Output of a DFT surrogate (not calculations):

With ML-HSE06 with spin–orbit coupling, we obtain for the In<sub>0.6875</sub>Ga<sub>0.3125</sub>As/In<sub>0.125</sub>Ga<sub>0.875</sub>Sb interface, coherently strained to (001)-oriented AlSb (remark: this method failed a lab check) an electron barrier from the first layer into the second of 0.77 eV.